Rough figures, taken from calculations and perturbed at random

crystal & space group & case & theory & remark & result \\
\hline
α-alumina & - & defect pair of Cl on the O site and a H interstitial (Cl$_\text{O}$–H$_\text{i}$) & approximate HSE06 & - & complex binding energy (Cl$_\text{O}^{+1}$ + H$_\text{i}^{+1}$ -> (Cl$_\text{O}$–H$_\text{i}$)$^{+2}$, isolated defects minus complex) 0.46 eV \\
diamond-cubic germanium & Fd$\bar{3}$m, #227 & defect pair of substitutional Al and substitutional P (AlGe–PGe) & approximate HSE06 & - & complex binding energy (p-type limit, E$_F$ = E$_v$, isolated defects minus complex) 0.92 eV \\
zinc-blende SiGe & F-43m & B on Si's site next to a vacancy of Si, an ordered alloy & approximate HSE06 & B_Si–v_Si(-3) can rearrange into a lower defect; B_Si–v_Si can rearrange into a lower defect; B_Si(-1) can rearrange into a lower defect & complex binding energy (B$_\text{Si}^{-1}$ + V$_\text{Si}^{-2}$ -> (B$_\text{Si}$–V$_\text{Si}$)$^{-3}$, isolated defects minus complex) -0.67 eV \\
monoclinic HfO2 & P21/c & Al on Hf's site next to Sn on Hf's site & approximate HSE06 & - & complex binding energy (Al$_\text{Hf}^{-1}$ + Sn$_\text{Hf}^{-2}$ -> (Al$_\text{Hf}$–Sn$_\text{Hf}$)$^{-3}$, isolated defects minus complex) -0.04 eV \\
cubic Y2O3 & Ia-3 & F on O's site next to Zr on Y's site & approximate HSE06 & - & complex binding energy (neutral pair from neutral constituents, isolated defects minus complex) 0.31 eV \\
ZnTe & F-43m & P on Te's site next to a vacancy of Zn & approximate HSE06 & P_Te–v_Zn can rearrange into a lower defect & complex binding energy (P$_\text{Te}^{-1}$ + V$_\text{Zn}^{-1}$ -> (P$_\text{Te}$–V$_\text{Zn}$)$^{-2}$, isolated defects minus complex) -0.19 eV \\
diamond cubic Si & Fd-3m & B on Si's site next to B on Si's site & approximate HSE06 & - & complex binding energy (B$_\text{Si}^{-1}$ + B$_\text{Si}^{-1}$ + 2 h⁺ -> (B$_\text{Si}$–B$_\text{Si}$)$^{0}$, isolated defects minus complex) -0.44 eV \\
bixbyite indium oxide & Ia$\bar{3}$, #206 & defect pair of N on the O site and a H interstitial (N$_\text{O}$–H$_\text{i}$) & approximate HSE06 & - & complex binding energy (n-type limit, E$_F$ = E$_c$, isolated defects minus complex) 1.31 eV \\
HfZrO4 & Pc & Mg on Hf's site next to Y on Hf's site, an ordered alloy & approximate HSE06 & Mg_Hf–Y_Hf(-3) can rearrange into a lower defect; Mg_Hf–Y_Hf can rearrange into a lower defect & complex binding energy (E$_F$ = E$_v$ + E$_g$/2, isolated defects minus complex) -0.37 eV \\
A-lanthanum oxide & - & defect pair of Si on the La site and a H interstitial (Si$_\text{La}$–H$_\text{i}$) & approximate HSE06 & - & complex binding energy (Si$_\text{La}^{+1}$ + H$_\text{i}^{+1}$ -> (Si$_\text{La}$–H$_\text{i}$)$^{+2}$, isolated defects minus complex) 0.41 eV \\
IGZO & P2/m, #10 & defect pair of Li on the Zn site and a F interstitial (Li$_\text{Zn}$–F$_\text{i}$), chemically ordered alloy & approximate HSE06 & Li_Zn–F_i can rearrange into a lower defect; F_i(+1) can rearrange into a lower defect; F_i can rearrange into a lower defect & complex binding energy (Li$_\text{Zn}^{0}$ + F$_\text{i}^{+1}$ -> (Li$_\text{Zn}$–F$_\text{i}$)$^{+1}$, isolated defects minus complex) 0.25 eV \\
2H-molybdenum disulfide & - & molybdenum divacancy (VMo–VMo) & approximate HSE06 & v_Mo–v_Mo can rearrange into a lower defect & complex binding energy (V$_\text{Mo}^{0}$ + V$_\text{Mo}^{0}$ -> (V$_\text{Mo}$–V$_\text{Mo}$)$^{0}$, isolated defects minus complex) 2.52 eV \\
alpha-quartz SiO2 & P3221 & Al on Si's site next to interstitial H & approximate HSE06 & - & complex binding energy (Al$_\text{Si}^{-1}$ + H$_\text{i}^{+1}$ -> (Al$_\text{Si}$–H$_\text{i}$)$^{0}$, isolated defects minus complex) 2.12 eV \\
4H-silicon carbide & P6$_3$mc, #186 & defect pair of Al on the Si site and As on the Si site (AlSi–AsSi) & approximate HSE06 & - & complex binding energy (Al$_\text{Si}^{-1}$ + As$_\text{Si}^{+1}$ -> (Al$_\text{Si}$–As$_\text{Si}$)$^{0}$, isolated defects minus complex) 0.5 eV \\
baddeleyite (zirconia) & - & defect pair of Cl on the O site and Sr on the Zr site (ClO–SrZr) & approximate HSE06 & - & complex binding energy (E$_F$ = E$_v$ + E$_g$/2, isolated defects minus complex) 1 eV \\
HfSiO4 & I41/amd & N on O's site next to interstitial H & approximate HSE06 & N_O–H_i(+6) may not be converged; the host may rearrange around N_O–H_i(+6); N_O(+5) may not be converged; the host may rearrange around N_O(+5) & complex binding energy (N$_\text{O}^{+5}$ + H$_\text{i}^{+1}$ -> (N$_\text{O}$–H$_\text{i}$)$^{+6}$, isolated defects minus complex) -1.57 eV \\